Machine-learning estimates, not calculations

Crystal, Case, Functional, Remark, (4+/2+) level relative to the valence band maximum [eV]
ferroelectric orthorhombic hafnium oxide, As dopant on an O site adjacent to a F dopant on an O site, ML-estimated hybrid DFT (HSE06), shallow levels aren't counted, 1.92